Estimated by a model fitted to DFT

B6As(0001) with a ScN(100) overlayer was studied in estimated r²SCAN+rVV10, where its ideal work of separation (W_sep) equals 1.79 J m-2.

Ti2C(110) with a Lu(0001) overlayer was studied in estimated r²SCAN+rVV10, where its ideal work of separation (W_sep) equals 3.73 J m-2.

Within estimated r²SCAN+rVV10, Rh(001) on top of Al2O3(100) (β-gallia structure) (remark: this method failed a lab check: a work of adhesion's change between two substrates) is found to have a separation work of 0.93 J m-2.

Ag5SbS4(110) with a DyCl3(010) overlayer was studied in estimated r²SCAN+rVV10, where its ideal work of separation (W_sep) equals 0.17 J m-2.

Within estimated r²SCAN+rVV10, CuInS2(103) with a TaO2(101) overlayer (remark: this method failed a lab check: work of separation) is found to have an ideal work of separation (W_sep) of 1.73 J m-2.

Within estimated r²SCAN+rVV10, InSe(0001) [P6_3/mmc] with a ScNi2(110) overlayer (remark: this method failed a lab check: work of separation) is found to have an ideal work of separation (W_sep) of 1.69 J m-2.

Within estimated r²SCAN+rVV10, InTe(111) with a ScPt3(110) overlayer is found to have an ideal work of separation (W_sep) of 2.88 J m-2.

Ga(010) on top of YF3(111) (β-YF3 structure) was studied in estimated r²SCAN+rVV10 (remark: this method failed a lab check: a work of adhesion's change between two substrates), where its separation work equals 0.44 J m-2.

Within estimated r²SCAN+rVV10, Sr(001) on Ti-ended Ti2AlC(0001) (211 MAX structure) (remark: this method has passed no lab check, and failed one on pairs that react) is found to have a separation work of 1.69 J m-2.

BeSe(110) with an AgAlTe2(101) overlayer was studied in estimated r²SCAN+rVV10, where its ideal work of separation (W_sep) equals 0.22 J m-2.

Within estimated r²SCAN+rVV10, CuAu(101) on top of ReB2(10−10) (rhenium diboride structure) (remark: this method has passed no lab check, and failed one on pairs that react) is found to have a separation work of 3.34 J m-2.

Fm-3m ZrC(100) on I4/mcm Co2B(110) was studied in estimated r²SCAN+rVV10, where its ideal work of separation (W_sep) equals 4.28 J m-2.

Within estimated r²SCAN+rVV10, PtAl(111) with a hexagonal La(0001) overlayer is found to have an ideal work of separation (W_sep) of 3.57 J m-2.

Within estimated r²SCAN+rVV10, YbIn(110) with a Cr5B3(001) overlayer is found to have an ideal work of separation (W_sep) of 3.18 J m-2.

GaP(100) with a Cr5B3(001) overlayer was studied in estimated r²SCAN+rVV10 (remark: this method failed a lab check: work of separation), where its ideal work of separation (W_sep) equals 4.03 J m-2.

SrGd2O4(001) with a Pd2Si(10-10) overlayer was studied in estimated r²SCAN+rVV10 (remark: this method failed a lab check: work of separation), where its ideal work of separation (W_sep) equals 1.46 J m-2.